Surrogate-model predictions

ML-estimated r2SCAN+rVV10 run on P63/mcm Sc5Si3(0001) on P-3m1 BaMg2Sb2(0001) (remark: this method failed a lab check: work of separation) finished: W_sep = 2.18 J m-2
ML-estimated r2SCAN+rVV10 run on Au(001) on YPO4(100) (zircon structure) (remark: this method failed a lab check: a work of adhesion's change between two substrates) finished: W_sep = 0.67 J m-2
ML-estimated r2SCAN+rVV10 run on ferroelectric orthorhombic HfO₂(100) with a DyH₂(110) overlayer (remark: this method failed a lab check: work of separation) finished: W_sep = 1.55 J m-2
ML-estimated r2SCAN+rVV10 run on Fm-3m KI(110) on P-31m Li2ZrF6(10-10) finished: W_sep = 0.21 J m-2
ML-estimated r2SCAN+rVV10 run on TaTe₄(100) with a NbTe₄(100) overlayer finished: W_sep = 0.42 J m-2
ML-estimated r2SCAN+rVV10 run on MoP(10-11) with a PdHg(110) overlayer finished: W_sep = 2.58 J m-2
ML-estimated r2SCAN+rVV10 run on Pm-3m HfRu(100) on C2/m Ta2Te3(20-1) finished: W_sep = 1.95 J m-2
ML-estimated r2SCAN+rVV10 run on Fm-3m CoSi2(110) on I-42d CuInS2(110) (remark: this method failed a lab check: work of separation) finished: W_sep = 1.7 J m-2